# Neural-network predictions for possibly hypothetical materials (not simulated directly)

formula  symmetry  method  electron band mass [mₑ]
C3H3O2N4I  No. 2  ML-r2SCAN+rVV10  6.0
Ca2Li2B2As2O11  No. 1  ML-r²SCAN  0.66
KTi(N2HS2)(CN)2  P21/c  ML-r2SCAN+rVV10  3.2
Zn3Na3Ge3CN9  No. 24  ML-r²SCAN  0.37
TlF·4H2O  No. 14  ML-r2SCAN+rVV10  0.86
Be2LiKF6  No. 15  ML-r²SCAN  0.66
TlPbLiF6  No. 163  ML-r²SCAN  0.95
MoLi2OF5  No. 8  ML-r2SCAN+U  10.8